crystal	space group	case	theory	remark	result
Zn2CdS3	Cc	Cd vacancy migration, ion charge: 2, path: the easiest	ML-r²SCAN+rVV10 on a learned potential's paths	-	migration barrier Em 1.01 eV
In0.5625Ga0.4375As0.5Sb0.5/Al0.3125Ga0.6875Sb interface, (001) orientation, at the in-plane lattice constant of GaSb	-	-	ML-HSE06 with spin–orbit coupling	this method failed a lab check	conduction band lineup (second layer measured from the first layer) 0.81 eV
amorphous As57Se23Te20	-	-	ML-r²SCAN+D3	a learned potential made the glass	estimated gap without tail states 1.28 eV
Y5Hf10Ga12	P-3m1	-	ML-r²SCAN	-	ΔHf -0.51 eV per atom
Fm-3m MnSe (100)/Imma Zn2SnO4 (001) [spinel (100)] heterojunction	-	-	ML-r²SCAN+rVV10 with HSE06 band edges	-	valence band lineup (film measured from the substrate) 2.47 eV
Ti6RhAu	Pm-3	-	ML-r²SCAN	-	estimated band gap Eg 0.00 eV
TaY on amorphous Al2O3	-	-	ML-r²SCAN	a learned potential made the glass	work per unit area to separate the interface without relaxation 3.49 J/m2
SiAs (silicon arsenide)	P-62m	-	ML-r²SCAN	-	εs 9.2
CuZnAuSiTeSe2S	P21	-	ML-r²SCAN	-	bulk modulus K 53 GPa
Mn (manganese)	I-43m	dilute solid solution of tin	ML-r²SCAN	-	solution enthalpy referenced to the pure solute element -0.26 eV
KH3PO3F	P21/c	(12-3) surface	ML-r²SCAN	-	E_vac − E_VBM 7.07 eV
Sc2NiRu3	R-3m	Sc–Ru exchange defect, charge: 0	ML-r²SCAN	-	antisite pair formation energy (nearby sites) 1.64 eV